- amorphous Ge44S34Si22: ML-r2SCAN+rVV10 (remark: a learned potential made the glass) density 3.47 g/cm³
- amorphous Ta63Si19Ba18 oxide: ML-r2SCAN+rVV10 (remark: a learned potential made the glass) density 6.38 g/cm³
- amorphous Co78P12Zr10: ML-r2SCAN (remark: a learned potential made the glass) density 8.15 g/cm³
- amorphous Te69Hf17Ga14: ML-r2SCAN+rVV10 (remark: a learned potential made the glass) density 6.32 g/cm³
- amorphous Si66B29Cu5 oxynitride with 89% N: ML-r2SCAN+rVV10 (remark: a learned potential made the glass) density 2.93 g/cm³
- amorphous HfO2-ZnO-Al2O3 (molar ratio 60.9:30.4:8.7): ML-r2SCAN+rVV10 (remark: a learned potential made the glass) density 7.83 g/cm³
- amorphous Si0.6Al0.2B0.2O1.08N0.48: ML-r2SCAN+rVV10 (remark: a learned potential made the glass) density 2.52 g/cm³
- amorphous Fe60B25Zr15: ML-r2SCAN (remark: a learned potential made the glass) density 7.05 g/cm³
- amorphous Bi2O3-CaO-La2O3 (molar ratio 28.7:52.9:18.4): ML-r2SCAN+rVV10 (remark: a learned potential made the glass) density 6.17 g/cm³
- amorphous Zr81Ge19 oxide: ML-r2SCAN+rVV10 (remark: a learned potential made the glass) density 5.30 g/cm³
- amorphous Te38Se35Sn27: ML-r2SCAN+rVV10 (remark: a learned potential made the glass) density 5.52 g/cm³
- amorphous Si54Al29Y17 oxynitride with 33% N: ML-r2SCAN+rVV10 (remark: a learned potential made the glass) density 3.32 g/cm³
- amorphous Si39Al33La25B3 oxide: ML-r2SCAN+rVV10 (remark: a learned potential made the glass) density 3.74 g/cm³
- amorphous S24Sb18Te58: ML-r2SCAN+rVV10 (remark: a learned potential made the glass) density 5.21 g/cm³
- amorphous Bi2O3-PbO (molar ratio 69.5:30.5): ML-r2SCAN+rVV10 (remark: a learned potential made the glass) density 8.26 g/cm³
- amorphous S60Ge20Te17Si3: ML-r2SCAN+rVV10 (remark: a learned potential made the glass) density 3.15 g/cm³
- amorphous S51Te39Sb10: ML-r2SCAN+rVV10 (remark: a learned potential made the glass) density 4.30 g/cm³
- amorphous Zr43Pt33Cu18B6: ML-r2SCAN (remark: a learned potential made the glass) density 10.92 g/cm³
- amorphous Sr36Se32Te24As8: ML-r2SCAN+rVV10 (remark: a learned potential made the glass) density 4.87 g/cm³
- amorphous Al66Fe24Si10 oxide: ML-r2SCAN+rVV10 (remark: a learned potential made the glass) density 3.50 g/cm³
- amorphous TiO2-SiO2-Al2O3 (molar ratio 80:17.4:2.6): ML-r2SCAN+rVV10 (remark: a learned potential made the glass) density 3.54 g/cm³
- amorphous Nb2O5-TeO2-TiO2 (molar ratio 33.3:40:26.7): ML-r2SCAN+rVV10 (remark: a learned potential made the glass) density 4.65 g/cm³
- amorphous Ti58Nb42 oxide: ML-r2SCAN+rVV10 (remark: a learned potential made the glass) density 4.21 g/cm³
- amorphous Se55Te34Ge11: ML-r2SCAN+rVV10 (remark: a learned potential made the glass) density 4.83 g/cm³
- amorphous B49Ba32Na11P8 oxide: ML-r2SCAN+rVV10 (remark: a learned potential made the glass) density 3.80 g/cm³
- amorphous Zn86In14 oxide: ML-r2SCAN+rVV10 (remark: a learned potential made the glass) density 5.78 g/cm³
- amorphous AlO1.04N0.31: ML-r2SCAN+rVV10 (remark: a learned potential made the glass) density 3.12 g/cm³
- amorphous Nb50Al33Si17 oxide: ML-r2SCAN+rVV10 (remark: a learned potential made the glass) density 3.66 g/cm³
- amorphous SiO2-GeO2-MgO (molar ratio 65:26:9): ML-r2SCAN+rVV10 (remark: a learned potential made the glass) density 2.71 g/cm³
- amorphous Co90P7Zr3: ML-r2SCAN (remark: a learned potential made the glass) density 8.55 g/cm³
- amorphous B2O3-Nb2O5-SiO2 (molar ratio 40:26.7:33.3): ML-r2SCAN+rVV10 (remark: a learned potential made the glass) density 2.89 g/cm³
- amorphous ZrO2-Y2O3-SiO2 (molar ratio 77.3:13.6:9.1): ML-r2SCAN+rVV10 (remark: a learned potential made the glass) density 5.22 g/cm³